Estimates, from a fitted model

# ML-estimated band-gap energy [eV]; ML-estimated atomic volume [Å³]; ML-estimated Young's modulus [GPa]; ML-estimated enthalpy of formation [eV/atom]
Cs₀.₈₅Rb₀.₁₅HgSbSe₃, 1.71 32 24.5 -0.59
CdAl₂S₃.₉₅O₀.₀₅, 3.86 22 59 -1.22
Hg₀.₉₂Cd₀.₀₈Te, 0.16 34 37.3 -0.19
thallium(III) chloride (TlCl₃), 3.41 29 16.0 -0.82
La₂PbBi₂O₁₀, 2.23 14.7 123 -1.96
CdSiAg₂S₄, 2.72 22 47.8 -0.57
Sn₀.₉Ge₀.₁Te₀.₅Se₀.₃₅S₀.₁₅, 0.50 29 43.2 -0.36
Cs₂NaFeCl₅.₆₄F₀.₃₆, 2.35 27 27.0 -1.90
Sr₂Ni(BO₂)₆, 4.21 10.4 107 -2.73
Ge₀.₅₃TePb₀.₄₇, 0.48 31 35.8 -0.27
Hf0.3Ti0.7SiRu2 [Fm-3m], 0.25 13.6 344 -0.89
Ni₀.₉₈Fe₀.₀₂O, 3.73 9.1 228 -1.26
RbInGeTe₄, 1.24 37 22.3 -0.51
YbBiFe2O6, 1.95 11.8 168 -2.10
Sr₄ZrRu₃S₁₂, 0.47 21 73 -1.40
LiCaP₂.₈V₀.₂O₉, 3.29 11.9 97 -2.70